Rough figures, taken from calculations and perturbed at random.

In this work, the relative energy of the most stable configuration found at 4.71 Å separation (q = -2, closest pair set to zero) for the beryllium-carbon pair (BeAl–CAs) in B3 aluminum arsenide at the approximate DFT-r2SCAN level is about -0.7 eV.
Going by approximate r²SCAN (VASP, relaxed), the electron Schottky barrier shift Δφ_Bn for the indium impurity neighbouring 7 Ge in a cavity of the amorphous Ti0.50Ge0.50 overlayer at its contact with the germanium substrate (site 1 of sample 4) should be -0.18 eV.
If you need the ΔE_seg (GaAs bulk → interface) for phosphorus substituted for arsenic at the interface of Al0.5Ga0.5As grown on GaAs(001) (1.56×10¹⁴ per cm²), approximate DFT-HSE06 gives about 0.0 eV.
According to approximate DFT-HSE06, the E_CBM - E(2-/4-) for the silicon-vacancy pair (SiHf–VHf) in ferroelectric orthorhombic hafnium oxide (remark: the host may rearrange around Si_Hf–v_Hf(-2); Si_Hf–v_Hf(-4) may not be converged) equals about 4.4 eV.
Checked the approximate r²SCAN with HSE06 band edges φ_Bp for a TaPt3/InGaAs2(110) Schottky junction (remark: this method failed its lab check) and got about 0.52 eV.
As for Ge_i diffusion in ordered ferroelectric HZO (Pc, #7, neutral), the 3D migration energy E_m (upper bound) with approximate DFT-r2SCAN comes out at 1.79 eV.
In the case of substitutional In on Si site 1 (2 Ge and 2 Si neighbors) in layer 4 of the a-Ti0.62(Si,Ge)0.38/Si0.5Ge0.5 interface (sample 1), the electron Schottky barrier shift Δφ_Bn from approximate HSE06 with spin–orbit coupling is 0.40 eV.
The short answer is that the approximate DFT-r2SCAN energy at the substitutional site in the second Ge atomic layer relative to the main interface site for Al_Ge at the GaAs/Ge(110) heterointerface (1.46×10¹⁴ per cm²) is about 0.24 eV.
According to approximate HSE06 with spin–orbit coupling, the CBO (In0.5625Al0.4375As relative to In0.8125Ga0.1875P) for the interface of InGaP (In content 81.25%) with InAlAs (In content 56.25%) grown on InP(001) equals about 0.2 eV.
In the approximate r²SCAN with HSE06 band edges description of the a-HfO2/crystalline Zr3WN4 interface, interfacial oxygen 7 nm⁻² (remark: a learned potential made the glass; doubtful), the φ_Bp is about 3.32 eV.
The approximate DFT-r2SCAN migration energy (E_m) parallel to [0 1 0] for Ni_i diffusion in orthorhombic yttrium fluoride (Pnma, #62, neutral) is about 1.05 eV.
For the nitrogen-oxygen pair (NP–OP) in cubic gallium phosphide, the relative energy of the most stable configuration found at 5.45 Å separation (q = +1, closest pair set to zero) expected from approximate DFT-r2SCAN is 0.17 eV.
